Estimated by a model fitted to DFT

P6_3/mmc Zr(0001)/Fm-3m BaO(100) by ML-estimated r2SCAN+rVV10 (remark: this method failed a lab check: work of separation) → work of separation (WoS) 1.47 J m-2
I-42d ZnGeP2(110)/Fd-3m Ca2Ta2O7(110) by ML-estimated r2SCAN+rVV10 → work of separation (WoS) 0.8 J m-2
Pnma FeB(210) on R-3m NaInS2(10-14) by ML-estimated r2SCAN+rVV10 (remark: this method failed a lab check: work of separation) → work of separation (WoS) 0.94 J m-2
P6_3/mmc Ta2GaC(0001)/R-3m RbHoO2(10-11) by ML-estimated r2SCAN+rVV10 (remark: this method failed a lab check: work of separation) → work of separation (WoS) 0.79 J m-2
P-3m1 Ni2In3(01-11) on F-43m GaSb(100) by ML-estimated r2SCAN+rVV10 (remark: this method failed a lab check: work of separation) → work of separation (WoS) 1.36 J m-2
Fm-3m ThN(100)/Cmcm La3TaO7(001) by ML-estimated r2SCAN+rVV10 (remark: this method failed a lab check: work of separation) → work of separation (WoS) 2.24 J m-2
P6_3/mmc Tm(10-11)/Im-3m W(110) by ML-estimated r2SCAN+rVV10 → work of separation (WoS) 3.7 J m-2
P6_3/mmc Ru(10-10)/I4_1/amd Sn(100) by ML-estimated r2SCAN+rVV10 → work of separation (WoS) 3.53 J m-2
Pca2_1 CoAsS(010)/Fm-3m LiH(100) by ML-estimated r2SCAN+rVV10 → work of separation (WoS) 0.5 J m-2
P-4m2 InGaAs2(100) [zincblende (110)]/Ama2 Sr2SnS4(100) by ML-estimated r2SCAN+rVV10 → work of separation (WoS) 0.58 J m-2
P6_3/mmc TaS2(0001)/F-43m BP(110) by ML-estimated r2SCAN+rVV10 (remark: this method failed a lab check: work of separation) → work of separation (WoS) 0.44 J m-2
Fm-3m Li3Sb(100)/R-3m Ba2PCl(10-14) by ML-estimated r2SCAN+rVV10 → work of separation (WoS) 0.96 J m-2
Pm-3m MgPd(110)/F-43m AlP(110) by ML-estimated r2SCAN+rVV10 (remark: this method failed a lab check: work of separation) → work of separation (WoS) 1.71 J m-2
P21/m TaSe3(10-1) on P-3m1 PtS2(0001) by ML-estimated r2SCAN+rVV10 (remark: this method failed a lab check: work of separation) → work of separation (WoS) 0.26 J m-2
P6_3/mmc Ru(10-10)/Im-3m Ra(110) by ML-estimated r2SCAN+rVV10 → work of separation (WoS) 2.37 J m-2
I4/mmm MoSi2(001) on P3121 IrGe4(0001) by ML-estimated r2SCAN+rVV10 → work of separation (WoS) 2.56 J m-2
Pnma NiSi(001) on Fm-3m HfN(100) by ML-estimated r2SCAN+rVV10 → work of separation (WoS) 2.54 J m-2
P4/mmm CuAu(101) on P42/mnm TiO2(100) by ML-estimated r2SCAN+rVV10 (remark: this method failed a lab check: work of separation) → work of separation (WoS) 1.09 J m-2
Li(110) on TaN(110) (rock salt structure) by ML-estimated r2SCAN+rVV10 (remark: this method has passed no lab check, and failed one on pairs that react) → interfacial cleavage energy 2.53 J m-2
P4/mmm FePt(101)/Pnma SrCaSn(100) by ML-estimated r2SCAN+rVV10 (remark: this method failed a lab check: work of separation) → work of separation (WoS) 1.33 J m-2
Pm-3m CoAl(110)/I4_1/amd Mo2N(001) by ML-estimated r2SCAN+rVV10 → work of separation (WoS) 3.38 J m-2
I4/mcm CuAl2(101)/Pm-3m LiTl(110) by ML-estimated r2SCAN+rVV10 → work of separation (WoS) 1.49 J m-2
Pbam Ru5Si3(110) on Fm-3m Ca(110) by ML-estimated r2SCAN+rVV10 → work of separation (WoS) 3 J m-2
I4/mmm Gd2BiO2(001)/P-6m2 ZrTe(11-20) by ML-estimated r2SCAN+rVV10 → work of separation (WoS) 1.79 J m-2
Ir(001) on NaTaO3(001) (orthorhombic perovskite structure) by ML-estimated r2SCAN+rVV10 (remark: this method failed a lab check: a work of adhesion's change between two substrates) → interfacial cleavage energy 1.44 J m-2
Cmcm Nb2B3(111) on R-3m Bi(0001) by ML-estimated r2SCAN+rVV10 → work of separation (WoS) 1.4 J m-2
Fddd TiSi2(111)/Cmc2_1 MoP2(111) by ML-estimated r2SCAN+rVV10 → work of separation (WoS) 2.55 J m-2
Pmmn Ag3Sn(100) on Fm-3m Ar(100) by ML-estimated r2SCAN+rVV10 (remark: this method failed a lab check: work of separation) → work of separation (WoS) 0.15 J m-2
R-3m LiPb(10-11)/Pmc2_1 InGaN2(100) [wurtzite (11-20)] by ML-estimated r2SCAN+rVV10 (remark: this method failed a lab check: work of separation) → work of separation (WoS) 1.85 J m-2
Fm-3m Au(111)/Pm-3m ScAl3(110) by ML-estimated r2SCAN+rVV10 → work of separation (WoS) 3.06 J m-2
P-62m TaN(10-10)/R-3m MoB2(10-14) by ML-estimated r2SCAN+rVV10 → work of separation (WoS) 3.8 J m-2
R-3 SbI3(0001)/Cmcm TlI(001) by ML-estimated r2SCAN+rVV10 → work of separation (WoS) 0.21 J m-2